Machine-learning estimates, not calculations

Within surrogate r2SCAN+rVV10, a Mo₂C(111) [Pbcn]/HoMg(100) [Pm3̄m] stack is found to have a work of separation W_sep of 3.51 J m-2. Within surrogate r2SCAN+rVV10, I-4 Zr3Te(101) on R-3m PtCoO2(01-12) is found to have a work of separation W_sep of 3.26 J m-2. a Ti₃AlC(100) [Pm3̄m]/CoGe(001) [C2/m] stack was studied in surrogate r2SCAN+rVV10, where its work of separation W_sep equals 3.82 J m-2. P-62m TaN(10-10) on R-3m Sr2NBr(0001) was studied in surrogate r2SCAN+rVV10 (remark: this method failed a lab check: work of separation), where its work of separation W_sep equals 0.64 J m-2. Li(110) on a BeO(112̄0) substrate was studied in surrogate r2SCAN+rVV10 (remark: this method failed a lab check: a work of adhesion's change between two substrates), where its work of separation W_sep equals 0.76 J m-2. Within surrogate r2SCAN+rVV10, a HoTl(110) [Pm3̄m]/Au(111) [Fm3̄m] stack is found to have a work of separation W_sep of 2.55 J m-2. Within surrogate r2SCAN+rVV10, Pm-3m LaZn(111) on Pnma YAlO3(110) (remark: this method failed a lab check: work of separation) is found to have a work of separation W_sep of 1.62 J m-2. a Cs₂HgO₂(001) [I4/mmm]/Cu₂ZnGeTe₄(001) [I4̄] stack was studied in surrogate r2SCAN+rVV10, where its work of separation W_sep equals 0.45 J m-2.